At the ML-r2SCAN with HSE06's shift level, a-Se34Sb23As22Ge21 (remark: a learned potential made the glass; this method failed a lab check) shows a predicted Tauc gap of 0.72 eV.
According to ML-r2SCAN, DyPtBi in F-43m (remark: without LO-TO splitting) has an ω_max(Γ) of 135 cm^-1.
At the ML-r2SCAN level, Fe59P18Si12Cr11 metallic glass (remark: a learned potential made the glass; the modulus is about 15% above a fully relaxed glass's) shows a Young's modulus (Y) of 151 GPa.
According to ML-r2SCAN+rVV10, amorphous BaO/GeO2-doped TiO2 (10 mol% BaO and 9 mol% GeO2) (remark: a learned potential made the glass) has a formation energy of -3.19 eV/atom.
At the ML-r2SCAN with HSE06's shift level, a-Al0.86La0.14O1.09N0.27 (remark: a learned potential made the glass; this method failed a lab check) shows a predicted Tauc gap of 5.03 eV.
According to ML-G0W0 with spin-orbit coupling, Gd6WO12 in R-3 has a predicted band gap E_g of 4.82 eV.
According to ML-r2SCAN, a dilute solid solution of manganese in palladium in I4/mmm has a ΔH_sol (elemental solute reference) of -1.71 eV.
According to an ML model of the study of adsorption in HSE06+D4 (starting from r2SCAN's structures), the Ca5Al2As6(0 4 1) surface in Pbam has an adsorption energy ΔE_F calculated with HSE06+D4 of -2.03 eV.
According to ML-HSE06, a Sn-on-O substitution (SnO) in scandium(III) oxide in Ia-3 (remark: further charges may be stable) has a charge-state transition level (0/-1) referenced to the VBM of 4.18 eV.
At the ML-r2SCAN+rVV10 with HSE06 band edges level, TiN(001) on HfGeO4(001) (scheelite structure) shows an electron barrier height of 1.32 eV.
According to ML-r2SCAN+rVV10 with HSE06 band edges, the Ga(010)/orthorhombic perovskite-structured SrHfO3(001) interface has an electron barrier height of 1.79 eV.
According to ML-HSE06, Cs2Li2ZrTeSe2S in P2_1/c has a predicted band gap E_g of 3.10 eV.
At the ML-r2SCAN with HSE06 band edges level, a NbGa3/β-Ga2O3(-201) Schottky junction (remark: this method failed a lab check) shows an electron barrier height of 0.39 eV.
At the ML-RPBE level, the Er2Pt9Mg3(1 1 2) surface in Cmcm shows a RPBE ΔE_ads(*H) of -0.53 eV.
According to ML-r2SCAN, the La2YAl(1 1 1) surface in P4mm has a surface energy of 0.91 J/m^2.
At the ML-r2SCAN level, Sc3Mn8Al in Cm shows a heat of formation of -0.12 eV/atom.
At the ML-r2SCAN level, Bi62Y24Al14 metallic glass (remark: a learned potential made the glass; the modulus is about 15% above a fully relaxed glass's) shows a Young's modulus (Y) of 41.5 GPa.
At the ML-r2SCAN+U level, KVHBAs2O9 in P-1 shows a predicted band gap E_g of 1.89 eV.
At the ML-HSE06 with spin–orbit coupling level, ZnSe/Al0.0625Ga0.9375P0.6875Sb0.3125 on In0.375Al0.625As(001) (remark: this method failed a lab check) shows a VBO (ZnSe relative to Al0.0625Ga0.9375P0.6875Sb0.3125) of -1.01 eV.
At the ML-r2SCAN and r2SCAN+rVV10 level, NaC5H3O4N2·H2O in P1 shows a static ε_r of 4.45.
According to ML-r2SCAN with HSE06 band edges, a RhBi2/Ge(111) Schottky junction (remark: this method failed a lab check) has an electron barrier height of 0.64 eV.
According to ML-r2SCAN, the Nb3Sb/amorphous Al2O3 interface, interfacial oxygen 2 nm⁻² (remark: a learned potential made the glass) has a work of separation with slabs frozen at the interface geometry of 1.72 J/m^2.
At the ML-r2SCAN+rVV10 level, KLiB4H10O4 in P-1 shows a hole effective mass m_h* of 11.9 m₀.
According to ML-r2SCAN, YScGe2O7 in C2 has a CBM effective mass of 0.49 m₀.